Surrogate-model predictions for known or invented materials (not first-principles results)

Compound; Symmetry; System; Functional; Remark; Result
La0.5Y0.5InO3–LaGa0.5In0.5O3 heterointerface on a (001) BaZr0.5Ti0.5O3 substrate; -; -; an ML model of a dielectric-dependent hybrid+SOC; this method failed a lab check; Ev(La0.5Y0.5InO3) - Ev(LaGa0.5In0.5O3) 0.1 eV
Cu5Ge; Cmmm; (110) face; ML-r²SCAN; -; vacuum work function 4.6 eV
Ca2LaZr3; Cmmm; (010) surface; ML-RPBE; -; DFT (RPBE) adsorption energy for O* -2.7 eV
amorphous Al70La21Zr9 oxide; -; -; ML-r2SCAN+rVV10; a learned potential made the glass; elastic modulus 120 GPa
RbMgSb; P4/nmm; (101) face; ML-r²SCAN; -; VBM depth below vacuum 3.0 eV
sodium yttrium double carbonate; C2/c; -; ML-r²SCAN; -; me* 1.5 m_0
La4ZnGa2; R-3m; -; ML-r²SCAN; -; bulk modulus K 44 GPa
kalsilite-type KFeSiO4; -; diffusion of interstitial Fe, ion charge: 3, path: the easiest; ML-r2SCAN on a learned potential's paths; -; diffusion barrier 1.2 eV